Machine-learning estimates, not calculations

Crystal  Case  Theory  Binding energy of the complex (energy released on pairing) for (vanadium$_{i}$-vanadium$_{i}$) (q = +1) from vanadium$_{i}$ (q = 0) + vanadium$_{i}$ (q = +1) [eV]
diamond cubic silicon  defect pair of an interstitial vanadium atom and an interstitial vanadium atom  ML-HSE06  1.26